Estimated by a model fitted to DFT

crystal	symmetry	case	theory	pairing energy (N_O[+] + Be_i[2+] → (N_O-Be_i)[3+], energy released on pairing) [eV]
orthorhombic hafnia	Pca2_1, orthorhombic	beryllium in an interstitial position adjacent to a nitrogen substitutional on oxygen	ML-predicted HSE06	0.01